Surrogate-model predictions

According to surrogate r2SCAN meta-GGA, interstitial W diffusion in monoclinic hafnia (HfO2) [P2_1/c] (monoclinic, +4 charge state) has a migration barrier of 2.58 eV.